Predictions of a model fitted to DFT for real and hypothetical materials

RbLiSbBr4Cl2 (P312) by ML-r2SCAN+rVV10 → hole mass 9.9 m_e
C40Cl26K2Ni8 (I41) by ML-r2SCAN+rVV10 → hole mass 5.2 m_e
ThI2Cl2 (I41/amd) by ML-r2SCAN+rVV10 → hole mass 1.38 m_e
Si4S9 (Pca21) by ML-r2SCAN+rVV10 → hole mass 3.6 m_e
Ca2MnPoO6 (Fm-3m) by ML-r2SCAN+U → hole mass 0.59 m_e
K8Zn3CuSb4H4 (Cmc21) by ML-r2SCAN+rVV10 → hole mass 1.65 m_e
AlFe2ScO6 (C2/c) by ML-r2SCAN → hole mass 3.7 m_e
TaCr2Ba3O9 (Ama2) by ML-r2SCAN+U → hole mass 4.6 m_e
TiCr2Na3S6 (C2/m) by ML-r2SCAN → hole mass 4.5 m_e
Bi5MgGd3O15 (R3) by ML-r2SCAN → hole mass 5.4 m_e
Sr2O3 (I41md) by ML-r2SCAN+rVV10, averaged at 300 K → mean hole mass 2.65 mₑ
Be2Na5As3 (P42/ncm) by ML-r2SCAN → hole mass 0.80 m_e
Mg7Na4P6O24 (P-1) by ML-r2SCAN+U → hole mass 13.1 m_e
SrCoSnP2O8 (Fddd) by ML-r2SCAN → hole mass 11.0 m_e
HfMn2Te4Ir2O15 (P21/m) by ML-r2SCAN+U → hole mass 6.8 m_e
Cd2BS3F (P-3m1) by ML-r2SCAN → hole mass 1.41 m_e
Mo7H10Cl6O4 (C2/c) by ML-r2SCAN+rVV10 → hole mass 13.1 m_e
BaHf(SbO4)2 (C2/m) by ML-r2SCAN → hole mass 3.24 m_e
C8H9MnN5O3S (P-1) by ML-r2SCAN+rVV10 → hole mass 12.9 m_e
Mg2CaAsP (P3m1) by ML-r2SCAN+rVV10 → hole mass 0.62 m_e
CdZn7Fr2GeP18 (P-421m) by ML-r2SCAN+rVV10 → hole mass 0.78 m_e
Hg3Zn4BeS8 (Pnna) by ML-HSE06 with spin-orbit coupling where it matters, averaged at 300 K, over all directions → mean hole mass in HSE06 0.96 mₑ
AgCoNaCl5F2 (Pmn21) by ML-r2SCAN → hole mass 2.12 m_e
ZrLiCsCl6 (P-1) by ML-r2SCAN+rVV10 → hole mass 8.2 m_e